{"compound": "non-crystalline Hf0.64Sc0.29Zr0.07O1.86", "method": "ML-DFT-r2SCAN", "remark": "a learned potential made the glass", "static dielectric constant ε0": 20.1}
{"compound": "Sc2Si2O7", "space_group": "C2/m", "system": "Co on Sc's site, in the growth that favours it most", "method": "ML-r2SCAN with HSE06 band edges", "remark": "further charges may be stable", "energy of defect formation with the Fermi level at the gap centre [eV]": 0.81}